compound, method, interfacial energy [J/m^2]
YRh on c-BN(001), ML-r²SCAN, 2.88
Ta2Si deposited on CdSe (10-10), ML-r²SCAN, 1.11